Machine-learning estimates:

Ce$_2$Sc$_3$In$_3$Ni$_3$Hg$_2$ (P-6m2, hexagonal) by ML-r²SCAN => ε$_2$ at 1.5 eV excluding the intraband (Drude) term 22.9
CrB$_6$Te$_2$W$_9$ (C2/m, monoclinic) by ML-r2SCAN+rVV10 => Debye temperature 313 K
SrLaPdZn (P4/mmm, tetragonal) by ML-r²SCAN => visible light transmittance of a 10 nm film 37.4 %
ReGe2 (Pnnm) by ML-r²SCAN => vibrational free energy F$_{vib}$ at T = 600 K -143 meV/atom